# A fitted model's guesses for possibly hypothetical materials (not first-principles results)

Formula	Space group	System	Theory	Remark	Result
tetragonal NbMoMnSi$_{2}$	P4/mbm, tetragonal	(2 1 2)-oriented surface	ML-r²SCAN	-	E$_{surf}$ 2.15 J/m²
metallic rhodium	-	isolated Zn impurity	ML-r²SCAN	-	solution energy relative to the elemental solute -0.59 eV
Rb2NaLaBr6	P21/c	-	ML-r²SCAN+rVV10	-	modulus of rigidity (G) 7.8 GPa
cubic sodium trifluorozincate	Pm-3m, cubic	sodium diffusion via vacancies, ion charge: 1, path: the easiest	ML-HSE06 on a learned potential's paths	-	migration energy 0.56 eV
monoclinic silver metaborate	P2$_{1}$/c, monoclinic	silver interstitial	ML-HSE	further charges may be stable	(+/0) charge transition level above the VBM 2.52 eV
tetragonal CeUGaAsO$_{8}$	P4bm, tetragonal	-	ML-r²SCAN	-	effective mass of holes 37 m₀
monoclinic Sr$_{3}$Cu$_{2}$Au$_{4}$	C2/m, monoclinic	-	ML-r²SCAN	-	heat of formation -0.59 eV atom⁻¹
Al$_{0.33}$Si$_{0.27}$B$_{0.27}$Ti$_{0.13}$O$_{1.7}$ glass	-	-	ML-r²SCAN with HSE06's shift	a learned potential made the glass; this method failed a lab check	estimated Tauc gap 4.55 eV
orthorhombic Pb$_{3}$ZrSn$_{2}$O$_{9}$	Cmmm, orthorhombic	-	ML-r²SCAN	-	modulus of rigidity (G) 71 GPa
Sc2O3	C2/m	N on O's site, in the growth that favours it most	ML-r²SCAN with HSE06 band edges	further charges may be stable	formation energy for E$_{F}$ in the middle of the band gap 1.36 eV
Ba2Ca3Pt15	Pm-3m	neutral Pt vacancy, Pt-rich	ML-r²SCAN	-	formation energy E$_{f}$ 0.37 eV
MgSTe (43.75% Te)–Hg$_{0.0625}$Zn$_{0.5625}$Cd$_{0.375}$Se$_{0.9375}$Te$_{0.0625}$ heterointerface, pseudomorphic on InP(001)	-	-	ML-HSE06 + SOC	this method failed a lab check	VBO (first layer relative to the second layer) -0.05 eV